# A fitted model's guesses for real and hypothetical materials

ML-r²SCAN run on Ge₃In₂La₃ (Cmcm, orthorhombic) finished: absorption of a small sphere in water (400 to 700 nm) = 13.1 μm²/μm³
ML-r²SCAN run on Ga₃GeSr₂ (Pmm2, orthorhombic) finished: absorption of a small sphere in water (400 to 700 nm) = 12.2 μm²/μm³
ML-r²SCAN run on BCaRu₄ (P6₃/mcm, hexagonal) finished: absorption of a small sphere in water (400 to 700 nm) = 12.9 μm²/μm³
ML-r²SCAN run on Ni₃Sn₂Zr₂ (R3m, rhombohedral) finished: absorption of a small sphere in water (400 to 700 nm) = 10.0 μm²/μm³